Q: What does ML-r²SCAN with HSE06's shift give for non-crystalline phosphorus titanium tellurium boron oxide (P₀.₄₅Ti₀.₂Te₀.₁₈B₀.₁₇O₂.₁₄) (remark: a learned potential made the glass; this method failed a lab check)?
A: The predicted Tauc optical gap is 3.90 eV.

Task: estimate the ML-r2SCAN result for Ca₃La₃Sn₄ intermetallic (space group Amm2).
Answer: formation energy per atom -0.81 eV/atom

Q: What does ML-r2SCAN give for the lutetium tungsten oxide Lu₃WO₇ (space group Amm2) (remark: without LO-TO splitting)?
A: The highest-frequency Γ mode without LO–TO splitting is 845 cm⁻¹.

Task: estimate the ML-r2SCAN result for amorphous SiO2/HfO2 with an oxide layer of 75% Sc and 25% Al (remark: a learned potential made the glass; this method failed a lab check; the HfO2 is largely crystalline).
Answer: threshold voltage shift ΔVth -0.073 V